Neural-network predictions for possibly hypothetical materials (not calculations):

[ML-r²SCAN+U] Zn5Ni10O3F24 [C2/m] (remark: without LO-TO splitting): ω_max(Γ) = 599 cm-1
[ML-r²SCAN+U] cesium tetrachlorocuprate(II) [P2₁/c, monoclinic] (remark: without LO-TO splitting): ω_max(Γ) = 310 cm-1